The numbers that follow are not calculations or measurements: all are machine-learned estimates of what the specified method would give. Some random noise has been added.

Q: What is the surrogate r²SCAN best-site segregation energy for the Pt_i defect at the interface between PtSi (MnP type) and Ge(111) (remark: an idealized interface)? A: -1.95 eV.
The surrogate r²SCAN dopant segregation energy (positive if the dopant prefers the semiconductor interior to every interface site) for a single Co interstitial at the interface that Ge(111) forms with W (remark: an idealized interface) is about -2.49 eV.
With surrogate r²SCAN, the dopant segregation energy for substitutional Ga at the interface of amorphous Ga0.9Al0.1O1.5 on Si(100) (remark: an idealized interface; a learned potential made the glass) is about -0.23 eV.
The short answer is that the surrogate r²SCAN interface segregation energy (referenced to the dopant inside the semiconductor, negative if the best interface site attracts it) for an extra Cr atom between lattice sites at the Ge(100) face beneath a layer of CoSi2 (remark: an idealized interface) is -3.8 eV.
If you need the segregation energy (dopant energy at the best interface site minus that inside the semiconductor) for the Ti3Rh5/Si(110) heterointerface hosting substitutional In on the Si site (remark: an idealized interface), surrogate r²SCAN gives -1.5 eV.
We consider a single Te atom replacing Si placed at the Sr-on-SiGe(100) interface (remark: an idealized interface), for which the surrogate r²SCAN interface segregation energy (referenced to the dopant inside the semiconductor, negative if the best interface site attracts it) is about -5.55 eV.
This section concerns Ni3Ge on Si(100) with a single Se atom replacing Si at the interface (remark: an idealized interface), whose interface segregation energy in surrogate r²SCAN is about -1.22 eV.
When Sb at a site normally held by Si at an interface site in the TiRu (relaxed from COD 1537946)/Si(100) stack (remark: an idealized interface) is treated with surrogate r²SCAN, the segregation energy (minimum dopant energy over interface sites minus its energy within the semiconductor) is about -0.6 eV.
The short answer is that the surrogate r²SCAN segregation energy (negative when the best interface site is more stable than a site inside the semiconductor) for In substituting for Ge in the interfacial region of ZrSi/Ge(111) (remark: an idealized interface) is -1.36 eV.
The surrogate r²SCAN result for the best-site segregation energy of a single Ta interstitial at the boundary between Si(100) and a film of Zr2Ag (remark: an idealized interface) is about -2.4 eV.
Density functional theory with surrogate r²SCAN puts the segregation energy (final minus initial energy as the dopant leaves the semiconductor interior for the best interface site) for one Sb atom in place of a host Ge atom in the interfacial region of Nb5Si3/Ge(100) (remark: an idealized interface) at -1.2 eV.
We report the surrogate r²SCAN segregation energy (energy change on moving the dopant from inside the semiconductor to its most stable interface site) for Gd5Si3 (relaxed from COD 1533596) on Si(111) with the Zn_Si substitutional defect at the interface (remark: an idealized interface) as -1.8 eV.
For the Pt interstitial at the interface that Si(100) forms with GdSi2 (remark: an idealized interface), we find the surrogate r²SCAN segregation energy (final minus initial energy as the dopant leaves the semiconductor interior for the best interface site) to be -3.5 eV.
In this work, the segregation energy (final minus initial energy as the dopant leaves the semiconductor interior for the best interface site) for one Cr atom in an interstitial position at the boundary between SiGe(110) and a film of LaGe (remark: an idealized interface) at the surrogate r²SCAN level is -1.2 eV.
[surrogate r²SCAN] The segregation energy (energy change on moving the dopant from inside the semiconductor to its most stable interface site) for C on the Ge sublattice located at the Ge(110)/Zr3Si2 boundary (remark: an idealized interface) is -1.3 eV.
